Surrogate-model predictions

We ran ML-estimated r²SCAN+rVV10 on SiC(110) (F-43m)/Sr2NI(10-14) and found that its work of separation is 1.57 J/m².
We ran ML-estimated r²SCAN+rVV10 on Co2MnSi(110)/KCuO2(110) (remark: this method failed a lab check: work of separation) and found that its work of separation is 1.03 J/m².
We ran ML-estimated r²SCAN+rVV10 on ZnO(11-20)/NaN3(01-12) and found that its work of separation is 0.59 J/m².
When P-3m1 Ti2O(0001) on R-3 CrGeTe3(0001) is calculated with ML-estimated r²SCAN+rVV10 (remark: this method failed a lab check: work of separation), the work of separation is 2.2 J/m².